Estimates, from a fitted model

# ML-estimated band gap [electron volts]; ML-estimated bulk modulus B [GPa]; ML-estimated linear thermal expansion coefficient [10⁻⁶/K]; ML-estimated melting temperature T_m [K]
Ba3Pb3AuBrO10 = 2.26, 66, 17, 1369
HgH4C3SN3Cl = 3.48, 11.7, 27, 426
CsSmCdSe4 = 1.93, 24.8, 17, 1199
Sr0.99Ba0.01Se = 3.95, 46.8, 15, 2279
Cd3AsIr3S4Br10 = 2.00, 26.9, 20, 795
SrHgGe0.1Sn0.9S4 [Ama2] = 2.73, 37.5, 14, 1161
K4Ti5O12 = 3.50, 87, 13, 1493
CuPt0.3N2.7 = 2.08, 75, 16, 793
SmTeI = 1.93, 21.9, 18, 1481
K3O3Sc = 3.91, 47.9, 21, 1294
Cu2GeSe2.46S0.54 = 1.07, 69, 10, 978
RbTbTe2 = 2.24, 29.3, 18, 1569
Mg2Ge0.95Si0.05 = 0.70, 54, 15, 1353
LaZn3P0.45As2.55 = 0.28, 68, 13, 1453
BaNa2SiSe4 = 3.30, 29.7, 22, 1226
Gd6Er2Si3Cl12 = 1.10, 40.1, 16, 1238
MnCoO2 = 3.00, 158, 11, 1870
In3WCl3O6 = 3.50, 63, 15, 1276
CsSmGeTe4 = 1.11, 17.0, 22, 1085
CoBi3W2O12 = 2.23, 88, 9, 1300
PdGa2O4 = 2.05, 193, 6.6, 1666
Fe1.52Ga0.48O3 = 2.21, 212, 10, 1691
KSn2P3 = 1.35, 34.7, 16, 915
Tm2Te2O = 1.33, 59, 14, 1786
Hf0.1Zr0.9F4 = 8.16, 77, 10, 1098
In9Sb3Te3As4 = 0.48, 44.7, 7.6, 953
Zn5.88GaSn0.12O8 = 3.11, 149, 6.0, 1903
La5Cu6.29Ca0.04S7O4 = 2.19, 83, 14, 1581
TeH6C2Se0.4S1.6 = 2.28, 10.6, 25, 444
ErAgO2 [R-3m] = 3.60, 123, 4.8, 2052
S2SeSm2 = 2.55, 69, 10, 1925
RbScSe1.8S0.2O6 = 5.17, 34.2, 21, 1168